Surrogate-model predictions

crystal  functional  remark  W_sep [J m⁻²]
cubic V(100) grown on cubic CuI(100)  ML-estimated r2SCAN+rVV10  this method failed a lab check: work of separation  1.5
cubic TmAu(100) grown on tetragonal CaMoO4(112)  ML-estimated r2SCAN+rVV10  this method failed a lab check: work of separation  2
tetragonal Hf3Ge(110) grown on cubic MgAu(110)  ML-estimated r2SCAN+rVV10  -  3.1
orthorhombic KAuO2(010) grown on cubic SrZrO3(100)  ML-estimated r2SCAN+rVV10  -  0.5
P-6m2 TaN(10-10) on Fm-3m LiBr(110)  ML-estimated r2SCAN+rVV10  this method failed a lab check: work of separation  0.3
P6/mmm MgB2(10-11) on P4/mbm Hf3Si2(110)  ML-estimated r2SCAN+rVV10  -  4
Pm-3n Nb3Pt(110) on Fm-3m LiCl(100)  ML-estimated r2SCAN+rVV10  this method failed a lab check: work of separation  0.8
cubic YAg(111) grown on cubic YB6(111)  ML-estimated r2SCAN+rVV10  -  1.9
CuZn(110)/rhombohedral trifluoride-structured AlF3(01−12)  ML-estimated r2SCAN+rVV10  this method failed a lab check: a work of adhesion's change between two substrates  0.3
tetragonal LaCuOS(001) grown on hexagonal SrCuAs(10-10)  ML-estimated r2SCAN+rVV10  -  1.4
cubic ZrIr3(111) grown on monoclinic ZnWO4(110)  ML-estimated r2SCAN+rVV10  this method failed a lab check: work of separation  1.9
cubic MgAu(110) grown on monoclinic La2SiO5(010)  ML-estimated r2SCAN+rVV10  this method failed a lab check: work of separation  0.9
Cmcm TiSi2(010) on Pm-3m ScAl3(111)  ML-estimated r2SCAN+rVV10  -  2.8
hexagonal CdS(10-10) grown on rhombohedral CuInO2(01-12)  ML-estimated r2SCAN+rVV10  -  0.7
orthorhombic CuSe2(001) grown on rhombohedral RbTmS2(10-11)  ML-estimated r2SCAN+rVV10  this method failed a lab check: work of separation  0.6
I-43d Cu15Si4(100) on Fm-3m LaSb(100)  ML-estimated r2SCAN+rVV10  -  1.7
tetragonal TiAl3(001) grown on cubic PbSe(111)  ML-estimated r2SCAN+rVV10  this method failed a lab check: work of separation  1.5
cubic InP(110) grown on orthorhombic Sr2In2O5(100)  ML-estimated r2SCAN+rVV10  -  2.3
P42/mnm CoGa3(001) on Fd-3m Ti2C(100)  ML-estimated r2SCAN+rVV10  -  3.2
rhombohedral BiI3(01-12) grown on rhombohedral NaLuS2(10-14)  ML-estimated r2SCAN+rVV10  -  0.4
Fm-3m ScSe(100) on R-3m NaInSe2(10-14)  ML-estimated r2SCAN+rVV10  this method failed a lab check: work of separation  0.8
Pnma Ni2Si(001) on C2/m Lu2Si2O7(010)  ML-estimated r2SCAN+rVV10  this method failed a lab check: work of separation  1.4
TiO2(110) [P42/mnm] grown on cubic HoNiSb(110)  ML-estimated r2SCAN+rVV10  -  1.5
tetragonal CuGaS2(101) grown on cubic SrO(100)  ML-estimated r2SCAN+rVV10  -  0.6
hexagonal Dy(10-10) grown on orthorhombic ZrPtGe(100)  ML-estimated r2SCAN+rVV10  -  3.4
cubic V(100) grown on cubic V3Si(100)  ML-estimated r2SCAN+rVV10  -  4.6
trigonal Sc2C(0001) grown on hexagonal Ti5Si3(10-11)  ML-estimated r2SCAN+rVV10  -  2.6
Amm2 BaTiO3(010) on R-3m Sr2NBr(10-14)  ML-estimated r2SCAN+rVV10  -  0.7
orthorhombic Rb2ZnCl4(001) grown on orthorhombic BaCl2(100)  ML-estimated r2SCAN+rVV10  -  0.3
orthorhombic HfGe2(010) grown on trigonal SrSb2O6(10-12)  ML-estimated r2SCAN+rVV10  this method failed a lab check: work of separation  2.3
F-43m AlP(110) on I-42d MgGeAs2(100)  ML-estimated r2SCAN+rVV10  -  1
orthorhombic CaTi2O4(021) grown on trigonal Co2AlSi2(01-11)  ML-estimated r2SCAN+rVV10  -  3